{"formula": "film of YCu5 (11-21) (P6/mmm) on BaTiO3 (100) (P4mm), lattice match 2", "xc": "ML-r2SCAN+rVV10", "remark": "this method failed a lab check", "work of separation [J/m²]": 2.10}
{"formula": "film of SnO2 (101) (P4_2/mnm) on ZrRu (110) (Pm-3m), lattice match 3", "xc": "ML-r2SCAN+rVV10", "remark": "this method failed a lab check", "work of separation [J/m²]": 4.24}
{"formula": "film of LaH2 (110) (Fm-3m) on BaTiO3 (11-20) (R3m)", "xc": "ML-r2SCAN+rVV10", "remark": "this method failed a lab check", "work of separation [J/m²]": 1.59}
{"formula": "I4/mmm In(110) on Fm-3m GeTe(100)", "xc": "ML-r2SCAN+rVV10", "remark": "this method failed a lab check", "work of separation [J/m²]": 0.70}
{"formula": "film of Ca4Al6O13 (100) (I-43m) on Li2Te (110) (Fm-3m)", "xc": "ML-r2SCAN+rVV10", "remark": "this method failed a lab check", "work of separation [J/m²]": 0.88}
{"formula": "film of ErMg (100) (Pm-3m) on Ag2SiS3 (001) (P2_1/c)", "xc": "ML-r2SCAN+rVV10", "remark": "this method failed a lab check", "work of separation [J/m²]": 2.87}
{"formula": "film of MoTe2 (0001) (P6_3/mmc) on BaTiO3 (010) (Amm2)", "xc": "ML-r2SCAN+rVV10", "remark": "this method failed a lab check", "work of separation [J/m²]": 0.33}
{"formula": "film of ZrTe2 (0001) (P-3m1) on Mg (0001) (P6_3/mmc), lattice match 4", "xc": "ML-r2SCAN+rVV10", "remark": "this method failed a lab check", "work of separation [J/m²]": 0.63}
{"formula": "Fd-3m Bi2Ir2O7(100) on Pm-3m ErMg(110), fit 2", "xc": "ML-r2SCAN+rVV10", "remark": "this method failed a lab check", "work of separation [J/m²]": 5.26}
{"formula": "P-3m1 La2O2Se(0001) on P-3m1 Pr2O2S(0001)", "xc": "ML-r2SCAN+rVV10", "remark": "this method failed a lab check", "work of separation [J/m²]": 1.87}
{"formula": "film of Pd (110) (Fm-3m) on CdCl2 (0001) (R-3m)", "xc": "ML-r2SCAN+rVV10", "remark": "this method failed a lab check", "work of separation [J/m²]": 0.61}
{"formula": "film of PtCoO2 (0001) (R-3m) on CsS (011) (Immm)", "xc": "ML-r2SCAN+rVV10", "remark": "this method failed a lab check", "work of separation [J/m²]": 1.60}
{"formula": "film of Xe (111) (Fm-3m) on PrNbO4 (22-1) (C2/c)", "xc": "ML-r2SCAN+rVV10", "remark": "this method failed a lab check", "work of separation [J/m²]": 0.24}
{"formula": "film of PrPt2 (110) (Fd-3m) on TiO2 (110) (P4_2/mnm)", "xc": "ML-r2SCAN+rVV10", "remark": "this method failed a lab check", "work of separation [J/m²]": 1.95}
{"formula": "Fm-3m K2SiF6(111) on P63/mmc Ru(10-10)", "xc": "ML-r2SCAN+rVV10", "remark": "this method failed a lab check", "work of separation [J/m²]": 0.47}
{"formula": "film of InSb (110) (F-43m) on V2O5 (001) (P2_1/m)", "xc": "ML-r2SCAN+rVV10", "remark": "this method failed a lab check", "work of separation [J/m²]": 0.68}
{"formula": "film of CsBr (110) (Pm-3m) on TaRuSb (110) (F-43m)", "xc": "ML-r2SCAN+rVV10", "remark": "this method failed a lab check", "work of separation [J/m²]": 0.65}
{"formula": "C2/m CuAl(001) on Fm-3m HfN(100)", "xc": "ML-r2SCAN+rVV10", "remark": "this method failed a lab check", "work of separation [J/m²]": 2.32}
{"formula": "P42/mnm SnO2(110) on Pnma YScO3(001)", "xc": "ML-r2SCAN+rVV10", "remark": "this method failed a lab check", "work of separation [J/m²]": 2.51}
{"formula": "Fd-3m ZnAl2O4(111) on I4/mmm K2HgO2(001)", "xc": "ML-r2SCAN+rVV10", "remark": "this method failed a lab check", "work of separation [J/m²]": 1.83}
{"formula": "P63/mmc Al5C3N(0001) on F-43m InP(111)A, fit 2", "xc": "ML-r2SCAN+rVV10", "remark": "this method failed a lab check", "work of separation [J/m²]": 0.82}
{"formula": "film of Sn (110) (I4_1/amd) on Bi2Al4O9 (010) (Pbam)", "xc": "ML-r2SCAN+rVV10", "remark": "this method failed a lab check", "work of separation [J/m²]": 0.47}
{"formula": "film of Ni3P (100) (I-4) on HfSi2 (010) (Cmcm), lattice match 2", "xc": "ML-r2SCAN+rVV10", "remark": "this method failed a lab check", "work of separation [J/m²]": 3.88}
{"formula": "film of ScPt3 (111) (Pm-3m) on BaHI (001) (P4/nmm)", "xc": "ML-r2SCAN+rVV10", "remark": "this method failed a lab check", "work of separation [J/m²]": 0.73}